Compound; Space group; Theory; Magnetization M [μB per atom]
tetragonal ScFe₇Ni₆Ge₁₀; P4mm, #99; ML-DFT-r2SCAN; 0.001